Rough figures, taken from calculations and perturbed at random.

Density functional theory with approximate r²SCAN+rVV10 with HSE06 band edges puts the VBO (bottom layer relative to the top layer) for a LaOBr/BiTeI heterobilayer (remark: this method failed a lab check: barrier for holes) at about 1.76 eV.
According to approximate r²SCAN+rVV10 with HSE06 band edges, the VBO (bottom layer relative to the top layer) for a WTeS/WSe2 heterobilayer (remark: this method failed a lab check: barrier for holes) equals about 0.91 eV.
The approximate r²SCAN+rVV10 with HSE06 band edges functional places the VBO (bottom layer relative to the top layer) for a CaI2/MoTeSe heterobilayer (remark: this method failed a lab check: barrier for holes) at about 0.78 eV.
The approximate r²SCAN+rVV10 with HSE06 band edges data give the VBO (bottom layer relative to the top layer) for a PtSeS/ZrNI heterobilayer (remark: this method failed a lab check: barrier for holes) as 0.86 eV.
For the VBO (bottom layer relative to the top layer) for a MoSeS/In2Se3-oct heterobilayer (remark: this method failed a lab check: barrier for holes), the approximate r²SCAN+rVV10 with HSE06 band edges value is -0.5 eV.
For a system consisting of a LaOCl/MoSe2 heterobilayer (remark: this method failed a lab check: barrier for holes), the approximate r²SCAN+rVV10 with HSE06 band edges VBO (bottom layer relative to the top layer) is about 2.24 eV.
For a system consisting of PtTeS on GaS (remark: this method failed a lab check: barrier for holes), the approximate r²SCAN+rVV10 with HSE06 band edges VBO (bottom layer relative to the top layer) is -0.39 eV.
Estimated VBO (bottom layer relative to the top layer) for Mo0.25W0.75Te2 on SnS (remark: this method failed a lab check: barrier for holes) (approximate r²SCAN+rVV10 with HSE06 band edges): -0.35 eV.
In this work, the VBO (bottom layer relative to the top layer) for a LaOI/BiOCl heterobilayer (remark: this method failed a lab check: barrier for holes) at the approximate r²SCAN+rVV10 with HSE06 band edges level is about -1.62 eV.
Within approximate r²SCAN+rVV10 with HSE06 band edges, the VBO (bottom layer relative to the top layer) for a ScOBr/In2Se3-tet heterobilayer (remark: this method failed a lab check: barrier for holes) comes to about 2.64 eV.
Within approximate r²SCAN+rVV10 with HSE06 band edges, the VBO (bottom layer relative to the top layer) for a Sb2Te3/ZrNCl heterobilayer (remark: this method failed a lab check: barrier for holes) comes to -2.65 eV.
The VBO (bottom layer relative to the top layer) that approximate r²SCAN+rVV10 with HSE06 band edges assigns to a PbI2/HfS2 heterobilayer (remark: this method failed a lab check: barrier for holes) is -0.25 eV.
